Estimated by a model fitted to DFT

The first-neighbour pair formed by the Hf monovacancy and W substituting for Hf in polar orthorhombic HfO2 was studied in ML-predicted HSE06, where its binding energy (positive if they attract) (W_Hf(+2) + v_Hf(-2) → W_Hf–v_Hf(0)) equals 1.17 eV. Within ML-predicted HSE06, Ag on Si's site next to Li on Si's site in β-Si3N4 is found to have a E_B (neutral) of 1.68 eV. Hf on Al's site next to Na on Al's site in wurtzite AlN [P63mc] was studied in surrogate HSE06, where its association energy for Hf_Al(+1) + Na_Al(-2) → Hf_Al–Na_Al(-1) equals 1.23 eV. Ti migration by the interstitial mechanism in HfSiO4 [I41/amd] (zircon-type, charge +3) was studied in ML-estimated r2SCAN, where its rate-limiting migration barrier equals 0.62 eV. Nb_Ga with a neighbouring V_Ga with charge -1 in GaN (wurtzite) was studied in ML-predicted r2SCAN, where its migration energy equals 2.64 eV. Within surrogate HSE06, a single Pt atom replacing Si directly beside an interstitial Mn atom in silicon is found to have a binding energy evaluated at the conduction band's bottom of 1.46 eV. I on N's site next to O on N's site in bulk hexagonal BN was studied in ML-estimated HSE06 (remark: shallow levels aren't counted), where its +3/+1 level relative to the VBM equals 2.44 eV. Interstitial K next to interstitial vanadium (V, which isn't a vacancy) in Si2N2O [Cmc21] was studied in surrogate DFT-HSE06 (remark: shallow levels aren't counted), where its charge-state transition level (+/0) referenced to the VBM equals 4.2 eV. Within ML-predicted HSE06, the Al_Si-Se_Si pair in 4H-SiC is found to have a binding energy for Al_Si(-1) + Se_Si(0) → Al_Si–Se_Si(-1) of 0.16 eV. Within ML-predicted HSE06, vacancy-mediated P_Ga (V_Ga partner) [-3] in β-Ga2O3 is found to have a migration barrier of 3.29 eV. Within ML-HSE06, Al on the Cd site next to a Na_i interstitial in zinc-blende CdTe is found to have a binding energy for Al_Cd(+1) + Na_i(+1) → Al_Cd–Na_i(+2) of -0.33 eV. A complex of Na at a site normally held by Sn and C on the O sublattice at nearest-neighbour separation in litharge-type SnO was studied in estimated HSE06, where its complex binding energy for total charge +3 equals 1.66 eV. Within ML-predicted hybrid DFT (HSE06), a complex of a substitutional Pd dopant and a substitutional vanadium dopant in cubic diamond (carbon) (remark: shallow levels aren't counted) is found to have a transition level above valence band (0/-1) of 2.83 eV. Within ML-predicted HSE06, the V_O-Co_i complex in bixbyite Y2O3 (remark: shallow levels aren't counted) is found to have a ε(+2/+1) referenced to the valence band edge of 3.49 eV. Ni on Si's site next to interstitial K in zinc-blende SiGe [F-43m] (an ordered alloy) was studied in surrogate HSE06, where its binding energy (positive if they attract) (Ni_Si(0) + K_i(+1) → Ni_Si–K_i(+1)) equals 0.29 eV. Interstitial Cl atoms with charge +1 in WS2 (bulk 2H) was studied in ML-predicted HSE06, where its rate-limiting migration barrier equals 0.9 eV. Within estimated r2SCAN, Ge_B + V_B complex with charge -1 in BAs (zinc-blende) is found to have an energy barrier for diffusion (excluding formation) of 3.28 eV. Ba occupying one Mo site and a single Mo vacancy side by side in bulk 2H-MoS2 was studied in ML-estimated HSE06, where its E_B (neutral) equals 3.01 eV. Zn on Si's site next to interstitial F in quartz (SiO2) [P3221] was studied in ML-HSE06 (remark: shallow levels aren't counted), where its thermodynamic charge transition level (0/-1) from the valence band equals 1.38 eV. The C interstitial and an interstitial K atom on neighbouring sites in cubic GaAs was studied in ML-HSE06, where its pair binding energy (C_i(0) + K_i(+1) → C_i–K_i(+1)) equals 0.49 eV. A single Fe atom replacing Ge and Y substituting for Ge side by side in quartz-type GeO2 was studied in estimated HSE06 (remark: shallow levels aren't counted), where its ε(+1/0) above the valence band maximum equals 1.31 eV. Se on the O site paired with a O vacancy carrying total charge +2 in α-Al2O3 was studied in surrogate r2SCAN, where its migration energy equals 2.67 eV. The nearest-neighbour pair of the N interstitial and S at a site normally held by O in monoclinic ZrO2 was studied in surrogate HSE06, where its binding energy at E_F = the host's own trapped hole's level equals -2.1 eV. Substitutional Be on the La site and one O atom in place of a host La atom on neighbouring sites in A-type La2O3 was studied in surrogate HSE06 (remark: shallow levels aren't counted), where its transition level for -4/-6 relative to the VBM equals 4.39 eV.